| compound | symmetry | system | theory | solution energy relative to the elemental solute [eV] |
|---|---|---|---|---|
| Rh (metallic rhodium) | #225 | aluminum dissolved at low concentration | ML-r²SCAN | -2.01 |
| hcp erbium metal | - | ruthenium dissolved at low concentration | ML-r²SCAN | 0.22 |
| Cr | Im-3m | dilute La solute | ML-r²SCAN | 4.81 |
| Sb (elemental antimony) | #166 | titanium dissolved at low concentration | ML-r2SCAN+rVV10 | 0.70 |
| face-centered cubic elemental silver | - | tantalum dissolved at low concentration | ML-r²SCAN | 2.21 |
| fcc gold | - | ruthenium dissolved at low concentration | ML-r²SCAN | 1.41 |
| Os | P63/mmc | dilute Ga solute | ML-r²SCAN | 0.92 |
| C (carbon) | #194 | dilute substitutional Mn | ML-r2SCAN+rVV10 | 3.85 |
| Mn (manganese metal) | #194 | silver dissolved at low concentration | ML-r²SCAN | 0.45 |
| Ru (ruthenium metal) | #225 | gold dissolved at low concentration | ML-r²SCAN | 1.31 |
| Ti (titanium) | #194 | aluminum dissolved at low concentration | ML-r²SCAN | -1.01 |